Crystal & Symmetry & Theory & Effective mass (holes) [m₀] \\
\hline
BiCaO3 & R3 & ML-r²SCAN & 8 \\
Zn5Mg7Te6As16 & P2_1/c, monoclinic & ML-r2SCAN+rVV10 & 0.6 \\